Estimates, from a fitted model

ML-estimated volume per atom [Å³]
Se2Fe3, 16.0
Ba2SmScTe5, 35
SrCl1.99I0.01, 28
BaNb3Tl3Ga2O16, 13.6
Sr5Pd2Sb5Cl, 30
Pnma VP2Ru, 13.4
Fm-3m Rb3BiH6, 22
TmGeO3, 13.5
KN0.03P0.97O3, 15.6
LiH6Ca3BrN2, 13.1
Sr4Cr3Se6F4, 20
La0.9Ce0.1IrSi3, 18.1
C4H10O18Sr5, 10.9
TmInPb2, 26
Cu3Si4N20H12, 10.0
V0.97Ta0.03S2, 17.6
NaNdO2, 15.2
Ba2Mn2H7F, 13.2
MnNbO4, 11.5
ZrGe3C2Br2O9, 18.5
BaZr(AsO4)2, 15.6
K2Li4S2PtO8, 13.1
Fe3H14Sb3N2O16, 9.7
Si7GeH16I3NO2, 16.9
KYH6O2F6, 10.6
Ho9TaMn9Al6Si5, 18.5
Bi2Te3BrO9, 16.7
Ti0.98Te0.02O2, 10.8
PdIn2, 21
Ag2S5B2, 19.0
C2/m K0.99Cs0.01Mn2Mo2Sr4Cl2O24, 15.0
CsCr0.9Fe0.1F4, 17.4